A fitted model's guesses for materials that may not exist:

(0001) La₄MnO₂ surface (space group #166) by ML-r2SCAN => work function Φ 3.12 eV
(10-12) Al₇N₉ surface (space group #150) by ML-r2SCAN => surface formation energy 1.85 J m⁻²
ordered Mg₀.₅Hg₀.₅O (space group #166) by ML-r2SCAN => bulk modulus B0 104 GPa
BaZr(IO₃)₆ (space group #2) by ML-r2SCAN => estimated energy gap 3.77 eV
Pnma Sb2Se3(100) on P63/mmc Cr2AlC(0001) by ML-r2SCAN+rVV10 (remark: this method failed a lab check) => ideal work of separation 2.83 J m⁻²
W5Rh2B14 (space group P21/m) by ML-r2SCAN => G 226 GPa
amorphous Nb₀.₅₁Sn₀.₃₁Zn₀.₁₈O₂.₀₈ by ML-r2SCAN+rVV10 (remark: a learned potential made the glass) => E_form -2.38 eV per atom
MnSe₂ (manganese diselenide) (space group #164) by ML-r2SCAN+rVV10 => Drude plasma frequency 2.41 eV
Ca₃Au₂In₉ (space group #71) by ML-r2SCAN => Drude plasma frequency 4.08 eV
Sr4Ca3 (space group I4/mmm), (102) surface by ML-BEEF-vdW, on RPBE's structures => BEEF-vdW nitrogen adsorption energy E_ads -1.44 eV
amorphous silicon zirconium aluminum oxynitride (Si₀.₄₉Zr₀.₃₇Al₀.₁₄O₀.₃₉₇N₁.₀₂₂) by ML-r2SCAN+rVV10 (remark: a learned potential made the glass) => Young modulus 172 GPa
(010) NaSiBO₄ surface (space group #9), from the bulk band edges by ML-r2SCAN => VBM depth below vacuum 7.43 eV
RbLuF4 (space group P21/c) by ML-HSE06 => estimated energy gap 8.38 eV
MgTiN₂ (space group #141) by ML-LDA => ΔEf -1.61 eV per atom
YRhWO₆ (space group #33) by ML-r2SCAN => bulk modulus B0 197 GPa
Ca5Au3 on Ge(001) by ML-r2SCAN => interface energy -0.26 J m⁻²